PdGeP (Pmn21); ML-r2SCAN meta-GGA; Poisson's ratio: 0.289
BiCu2Y2 (Imm2, No. 44); ML-r2SCAN meta-GGA; Poisson's ratio: 0.312